Estimates, from a fitted model

For each compound: ML-estimated melting point [K]; ML-estimated average atomic volume [Å³ per atom]; ML-estimated enthalpy of formation [eV/atom]; ML-estimated Debye characteristic temperature [K]; ML-estimated thermal conductivity [W/mK]
AlH9C3 (P4_2/n), 313 9.97 -0.13 334 4.02
GeI3, 371 41.5 -0.32 102 0.89
YTi3, 1661 20.6 -0.04 344 10.3
HgLuF4, 1106 14.11 -3.21 233 1.70
Ba3FeSb10As, 1065 30.2 -0.54 192 0.82
RbCoGeI5, 595 38.1 -0.66 110 0.497
MoS3 (P321), 960 20.0 -0.64 272 6.9
GdIr, 2007 20.5 -0.70 206 19.5